# Properties predicted by machine learning for materials that may not exist

Formula  Functional  Result
P4/nmm Ba2OTe(001) on P4_2/mnm SnO2(100)  ML-r2SCAN+rVV10 with HSE06 band edges  barrier height for holes going from Ba2OTe to SnO2 2.91 eV
I4/mmm KrF2(101) on I222 Ag2BaSnSe4(100), fit 2  ML-r2SCAN+rVV10 with HSE06 band edges  barrier height for holes going from KrF2 to Ag2BaSnSe4 -3.60 eV